{"formula": "amorphous Ge₂₈Si₁₇Se₅₅", "xc": "ML-r2SCAN+D3", "remark": "a learned potential made the glass", "formation energy [eV/atom]": -0.21}
{"formula": "FrK2VO4", "sg": "P63/mmc", "case": "at 300 K", "xc": "ML-r2SCAN+U", "isotopically pure lattice thermal conductivity [W/(m K)]": 0.78}